Properties predicted by machine learning for materials that may not exist

With ML-r2SCAN meta-GGA, we obtain for the (11-24) hexagonal DyAuPd surface (P6_3/mmc, hexagonal) a workfunction of 3.65 eV.
Calculations on the (111) cubic InTi7N8 surface (Fm-3m, cubic) with ML-r2SCAN meta-GGA yield a workfunction of 4.06 eV.
With ML-r2SCAN+rVV10, we obtain for the (110) monoclinic TiSbTe4 surface (P2_1/m, monoclinic) a workfunction of 4.93 eV.
Calculations on the (11-20) trigonal CuSn2Sb3 surface (P3m1, trigonal) with ML-r2SCAN+rVV10 yield a workfunction of 4.53 eV.
With ML-r2SCAN meta-GGA, we obtain for the (310) cubic Ni3AuH surface (Pm-3m, cubic) a workfunction of 4.71 eV.
Calculations on the (110) tetragonal Zr5RhZn4 surface (P4/mmm, tetragonal) with ML-r2SCAN meta-GGA yield a workfunction of 4.05 eV.
Calculations on the (112) tetragonal Pr2MgAl3Ir2Ru4 surface (I4/mmm, tetragonal) with ML-r2SCAN meta-GGA yield a workfunction of 3.94 eV.
With ML-r2SCAN meta-GGA, we obtain for the (231) orthorhombic Re5Ga3 surface (Pbam, orthorhombic) a workfunction of 4.74 eV.
With ML-r2SCAN meta-GGA, we obtain for the (01-12) rhombohedral BaPdPtZn surface (R3m, rhombohedral) a workfunction of 3.18 eV.
With ML-r2SCAN meta-GGA, we obtain for the (103) tetragonal InGe surface (P4/nmm, tetragonal) a workfunction of 4.24 eV.
Calculations on the (10-11) rhombohedral Y4Fe3CoC2 surface (R-3m, rhombohedral) with ML-r2SCAN meta-GGA yield a workfunction of 2.88 eV.
Calculations on the (11-20) surface of LaCuZn3 (P63/mmc) with ML-r2SCAN meta-GGA yield a workfunction of 3.75 eV.
Calculations on the (110) surface of YCu2Au4 (I4/mmm) with ML-r2SCAN meta-GGA yield a workfunction of 4.53 eV.
With ML-r2SCAN meta-GGA, we obtain for the (001) monoclinic Mg2Rh2In3 surface (C2/m, monoclinic) a workfunction of 3.91 eV.
Calculations on the (001) surface of HfZr3N2 (Amm2) with ML-r2SCAN+rVV10 yield a workfunction of 3.59 eV.
With ML-r2SCAN+rVV10, we obtain for the (105) tetragonal Rh3Sn3Ga4 surface (I4/m, tetragonal) a workfunction of 4.45 eV.
With ML-r2SCAN meta-GGA, we obtain for the (01-18) rhombohedral ZrTi3C4 surface (R-3m, rhombohedral) a workfunction of 4.36 eV.
With ML-r2SCAN meta-GGA, we obtain for the (10-12) trigonal Rh3ZnSi4 surface (P-3m1, trigonal) a workfunction of 4.70 eV.
With ML-r2SCAN meta-GGA, we obtain for the (121) tetragonal Ti3P surface (P4_2/n, tetragonal) a workfunction of 3.66 eV.
With ML-r2SCAN+rVV10, we obtain for the (011) orthorhombic LiZn2SbP surface (Cmcm, orthorhombic) a workfunction of 4.30 eV.
Calculations on the (20-21) hexagonal O4GaN2 surface (P6_3/mmc, hexagonal) with ML-r2SCAN meta-GGA yield a workfunction of 5.55 eV.
Calculations on the (10-10) hexagonal Sr7CaLa8C8 surface (P6_3mc, hexagonal) with ML-r2SCAN+rVV10 yield a workfunction of 2.60 eV.
With ML-r2SCAN meta-GGA, we obtain for the (10-11) hexagonal La4GaO2 surface (P6_3/mmc, hexagonal) a workfunction of 2.73 eV.
Calculations on the (21-30) surface of Ca3Pt (P63/mmc) with ML-r2SCAN meta-GGA yield a workfunction of 2.67 eV.